# Neural-network predictions for possibly hypothetical materials (not first-principles results)

According to ML-r2SCAN, Ti$_{3}$W$_{4}$Si$_{4}$N$_{13}$ [P$\bar{3}$m1] has a free-carrier plasma frequency of 2.65 eV.
At the ML-r2SCAN level, Ni$_{5}$Zn$_{2}$As [Cmmm] shows a free-carrier plasma frequency of 3.77 eV.
At the ML-r2SCAN level, Ca$_{3}$Ag$_{4}$Al$_{2}$ [C2/m] shows a free-carrier plasma frequency of 4.04 eV.
According to ML-r2SCAN, NbAs [I4$_{1}$md] has a free-carrier plasma frequency of 1.52 eV.
At the ML-r2SCAN level, CuPt$_{2}$Al$_{4}$ [P1] shows a free-carrier plasma frequency of 4.37 eV.
At the ML-r2SCAN level, Sc$_{2}$AgIn [P4/mmm] shows a free-carrier plasma frequency of 3.89 eV.
According to ML-r2SCAN, Y$_{9}$Zn$_{3}$N$_{2}$ [P$\bar{3}$m1] has a free-carrier plasma frequency of 1.95 eV.
According to ML-r2SCAN, Zr$_{4}$VNi$_{4}$P$_{4}$ [I4/m] has a free-carrier plasma frequency of 2.20 eV.
According to ML-r2SCAN, FeCu$_{11}$Pd$_{2}$Pt [R3] has a free-carrier plasma frequency of 4.21 eV.
At the ML-r2SCAN level, Mn$_{6}$CrIn$_{2}$ [I$\bar{4}$] shows a free-carrier plasma frequency of 2.14 eV.
According to ML-r2SCAN, Al$_{2}$In$_{3}$Ga$_{4}$ [C2/m] has a free-carrier plasma frequency of 7.77 eV.
According to ML-r2SCAN+rVV10, BiNb$_{2}$S$_{4}$ [Immm] has a free-carrier plasma frequency of 2.83 eV.
At the ML-r2SCAN level, Zn2Pt2Ge [C2221] shows a plasma energy ħω_p (r2SCAN) of 4.08 eV.
At the ML-r2SCAN level, Sr$_{3}$Mg$_{9}$Ga$_{2}$ [Immm] shows a free-carrier plasma frequency of 3.60 eV.
At the ML-r2SCAN+rVV10 level, ScZrAs$_{3}$ [Cmmm] shows a free-carrier plasma frequency of 4.03 eV.
According to ML-r2SCAN+rVV10, Tl2SnSe5 [I4/mcm] has a free-carrier plasma frequency of 0.65 eV.
At the ML-r2SCAN+rVV10 level, Bi$_{2}$Se [P2$_{1}$/m] shows a free-carrier plasma frequency of 1.25 eV.
According to ML-r2SCAN, B$_{4}$GaSi$_{7}$ [I$\bar{4}$m2] has a free-carrier plasma frequency of 3.34 eV.
According to ML-r2SCAN, MgRuP [Imma] has a free-carrier plasma frequency of 4.29 eV.
At the ML-r2SCAN level, Sr$_{4}$Ir$_{2}$S [C2/m] shows a free-carrier plasma frequency of 1.92 eV.
According to ML-r2SCAN, BaSr$_{2}$Ca$_{4}$F$_{2}$ [Pmn2$_{1}$] has a free-carrier plasma frequency of 1.72 eV.
At the ML-r2SCAN level, FeNiAs [Pm] shows a free-carrier plasma frequency of 1.69 eV.
According to ML-r2SCAN+rVV10, from the Fermi surface, In$_{4}$SnSb$_{4}$ [I4/m] has an average plasma frequency of 5.78 eV.
At the ML-r2SCAN+rVV10 level, Sr32Sb3As8C9 [Pca21] shows a free-carrier plasma frequency of 0.77 eV.